Estimates for ideal, clean interfaces

## NbSi2(0001) grown on VRh3(111)
ML-r2SCAN+rVV10 results
work of separation (WoS): 5.04 J/m^2

## TiGa3(112) grown on Nb3Au(100)
ML-r2SCAN+rVV10 results
work of separation (WoS): 3.75 J/m^2